Estimated by a model fitted to DFT

ML-HSE06 run on theta-Al2O3, Be on Al's site next to Br on O's site finished: defect-pair binding energy for Be_Al(0) + Br_O(+1) → Be_Al–Br_O(+1) = 1.6 eV
ML-estimated HSE06 run on h-BN in P63/mmc, Li_i defect next to Y on the B sublattice finished: binding energy (attraction positive) for Y_B(0) + Li_i(+1) → Y_B–Li_i(+1) = 1.17 eV
surrogate HSE06 run on Cu2O in Pn-3m, W substituting for Cu beside Ag in place of one Cu atom finished: binding energy (positive if they attract) (Ag_Cu(0) + W_Cu(-1) → Ag_Cu–W_Cu(-1)) = 0.02 eV
ML-predicted HSE06 run on 4H-SiC in P63mc, N in place of one C atom beside As at a C site finished: binding energy (positive if they attract) (As_C(+1) + N_C(+1) + 2 e⁻ → As_C–N_C(0)) = 0.43 eV
estimated HSE06 run on crystalline InGaZnO4, with Ga and Zn ordered in rows, La occupying one Zn site as a nearest neighbour of one Ga atom in place of a host Zn atom finished: binding energy (positive if they attract) (Ga_Zn(+1) + La_Zn(+1) → Ga_Zn–La_Zn(+2)) = -0.26 eV
ML-HSE06 run on monoclinic ZrO2 in P21/c, As atom occupying a Zr site next to an O_i interstitial (remark: shallow levels aren't counted) finished: transition level above valence band (+2/+1) = 0.92 eV
ML-estimated HSE06 run on monoclinic HfO2, Nb on Hf's site next to Ni on Hf's site finished: binding energy associated with Nb_Hf(0) + Ni_Hf(-2) → Nb_Hf–Ni_Hf(-2) = 0.17 eV
ML-estimated HSE06 run on bixbyite In2O3, 1NN complex of a vacant O site with the Mn interstitial (remark: shallow levels aren't counted) finished: transition level above valence band (+6/+5) = 0.16 eV
estimated HSE06 run on c-BAs, C occupying one As site next to interstitial Cu finished: binding energy (attraction positive) for C_As(-1) + Cu_i(+1) → C_As–Cu_i(0) = 1.04 eV
estimated HSE06 run on HfZrO4 in Pc, complex of the V_Zr defect and substitutional Sr on the Hf site at nearest-neighbour separation, an ordered alloy (remark: shallow levels aren't counted) finished: transition level above valence band (-2/-4) = 2.07 eV
estimated HSE06 run on rhombohedral LaAlO3, Zr on the Al sublattice and the Na-on-La substitution side by side (remark: shallow levels aren't counted) finished: 0/-1 level, VBM-referenced = 0.37 eV
ML-HSE06 run on β-Si3N4, P_Si-Sn_Si complex finished: energy gain upon P_Si(-3) + Sn_Si(-2) → P_Si–Sn_Si(-5) = -1.33 eV
ML-estimated r2SCAN run on TiO2 in P42/mnm, migration of interstitial Cl, rutile, charge +3 finished: migration barrier = 1.23 eV
ML-HSE06 run on α-quartz SiO2, single Cu interstitial and the Te-on-O substitution on neighbouring sites (remark: shallow levels aren't counted) finished: +2/+1 ionization level above the VBM = 1.25 eV
ML-HSE06 run on wurtzite GaN in P63mc, complex of an As_Ga substitution and a cadmium atom occupying a gallium site (remark: shallow levels aren't counted) finished: transition level above valence band (+1/-1) = 2.94 eV
ML-HSE06 run on quartz-type GeO2, first-neighbour pair formed by the V_Ge defect and the Sn_Ge substitutional defect (remark: shallow levels aren't counted) finished: -2/-4 thermodynamic level (from VBM) = 4.7 eV
estimated HSE06 run on zinc-blende GaAs, nearest-neighbor pair of a Re_Ga substitution and Mg in place of one Ga atom finished: binding energy (positive if they attract) (Mg_Ga(-1) + Re_Ga(+2) → Mg_Ga–Re_Ga(+1)) = 0.55 eV
ML-estimated HSE06 run on beta-Ga2O3 in C2/m, As on O's site next to Re on Ga's site (remark: shallow levels aren't counted) finished: transition level below conduction band (+3/+2) = 2.57 eV
ML-predicted HSE06 run on ceria (CeO2), V_Ce defect paired with Y occupying one Ce site at nearest-neighbour distance finished: binding energy (positive if they attract) (Y_Ce(-1) + v_Ce(-4) → Y_Ce–v_Ce(-5)) = -0.23 eV
estimated HSE06 run on A-La2O3, Y on La's site next to interstitial Cu finished: binding energy (positive if they attract) (Y_La(0) + Cu_i(-1) → Y_La–Cu_i(-1)) = 0.28 eV
ML-predicted HSE06 run on HfSiO4 in I41/amd, Cu_i interstitial beside a vacant Si site (remark: shallow levels aren't counted) finished: position of the 0/-1 level above the VBM = 2.47 eV
estimated HSE06 run on zinc-blende ZnS in F-43m, substitutional Se on the S site next to an interstitial Cl atom (remark: shallow levels aren't counted) finished: transition level below conduction band (+1/0) = 2.27 eV
ML-predicted HSE06 run on bulk 2H-MoS2, complex of titanium on the molybdenum site and interstitial copper (remark: shallow levels aren't counted) finished: 0/-1 charge-state transition energy above the VBM = 0.2 eV
ML-predicted r2SCAN run on WC-type TaN, Ba on Ta moving with a neighbouring V_Ta finished: migration barrier = 4.17 eV
estimated r2SCAN run on fluorite CaF2, Sn interstitial carrying total charge +4 finished: rate-limiting migration barrier = 2.69 eV
ML-estimated HSE06 run on bixbyite Y2O3, complex of indium in place of one yttrium atom and phosphorus on the oxygen site finished: binding energy (positive if they attract) (In_Y(0) + P_O(0) → In_Y–P_O(0)) = 0.84 eV
ML-predicted r2SCAN run on Sc2O3 in Ia-3, vacancy-mediated As diffusion, bixbyite, on Sc's site, paired with a vacancy of Sc, charge -1 finished: energy barrier for diffusion (excluding formation) = 2.67 eV
ML-estimated r2SCAN run on Ru in P63/mmc, vacancy-mediated Al diffusion, hcp, on Ru's site, paired with a vacancy of Ru finished: migration enthalpy = 2.12 eV
ML-predicted HSE06 run on zinc-blende SiGe in F-43m, single Ag atom replacing Si as a nearest neighbour of an extra N atom between lattice sites, an ordered alloy (remark: shallow levels aren't counted) finished: 0/-1 thermodynamic level (from VBM) = 0.44 eV
ML-predicted HSE06 run on cubic ZnSe, Ge_Zn-Nb_Zn complex finished: binding energy (attraction positive) for Ge_Zn(+2) + Nb_Zn(+1) → Ge_Zn–Nb_Zn(+3) = -0.56 eV
estimated HSE06 run on tetragonal rutile SnO2, first-neighbour pair formed by Nb at a site normally held by Sn and the Ca_Sn substitutional defect finished: binding energy for E_F pinned at mid-gap = 1.37 eV
surrogate r2SCAN run on zinc-blende InP, mobile interstitial K in the +1 charge state finished: rate-limiting migration barrier = 1.16 eV